Estimated by a model fitted to DFT

Calculations on Pt2Si(112) (I4/mmm)/NiB(111) (Cmcm) with estimated r2SCAN+rVV10 yield an interface separation energy of 2.6 J/m^2.